{"compound": "DyRhSi", "space_group": "Pnma, #62", "method": "ML-DFT-r2SCAN", "electrical resistivity at 300 K [uOhm cm]": 51}
{"compound": "ordered Ti0.5Hf0.5B2", "space_group": "Immm, #71", "method": "ML-DFT-PBEsol", "electrical resistivity at 300 K [uOhm cm]": 5.7}
{"compound": "Sc2CrB6", "space_group": "R-3m, #166", "method": "ML-DFT-r2SCAN", "electrical resistivity at 300 K [uOhm cm]": 17.3}
{"compound": "Fe2Ga3", "space_group": "I4/mmm, #139", "method": "ML-DFT-r2SCAN", "electrical resistivity at 300 K [uOhm cm]": 35.4}
{"compound": "Ti2Si", "space_group": "Pnma", "method": "ML-DFT-PBEsol", "electrical resistivity at 300 K [uOhm cm]": 76}
{"compound": "VPd2Pt3", "space_group": "P2_1/m, #11", "method": "ML-DFT-r2SCAN", "electrical resistivity at 300 K [uOhm cm]": 33.7}
{"compound": "Si3ZnMgAl", "space_group": "P-6m2, #187", "method": "ML-DFT-r2SCAN", "electrical resistivity at 300 K [uOhm cm]": 17.8}
{"compound": "TiNiZn", "space_group": "Cmcm", "method": "ML-DFT-PBEsol", "electrical resistivity at 300 K [uOhm cm]": 31.9}
{"compound": "Dy2GeSn6", "space_group": "Cmmm, #65", "method": "ML-DFT-r2SCAN", "electrical resistivity at 300 K [uOhm cm]": 20.2}
{"compound": "La3MnCo8", "space_group": "R3m, #160", "method": "ML-DFT-r2SCAN", "electrical resistivity at 300 K [uOhm cm]": 87}
{"compound": "LuHfIr2", "space_group": "R-3m, #166", "method": "ML-DFT-r2SCAN", "electrical resistivity at 300 K [uOhm cm]": 11.3}
{"compound": "Ni2Te4PdAu3I9", "space_group": "P1, #1", "method": "ML-PBEsol+SOC", "electrical resistivity at 300 K [uOhm cm]": 109}
{"compound": "Al2Zn5Ga12Ag5", "space_group": "P312", "method": "ML-DFT-PBEsol", "electrical resistivity at 300 K [uOhm cm]": 16.1}
{"compound": "Ta2BP2", "space_group": "C222, #21", "method": "ML-DFT-r2SCAN", "electrical resistivity at 300 K [uOhm cm]": 22.2}
{"compound": "La8RhPt2", "space_group": "C2/m, #12", "method": "ML-DFT-r2SCAN", "electrical resistivity at 300 K [uOhm cm]": 140}
{"compound": "TmMg2", "space_group": "Cmcm", "method": "ML-DFT-r2SCAN", "electrical resistivity at 300 K [uOhm cm]": 25.2}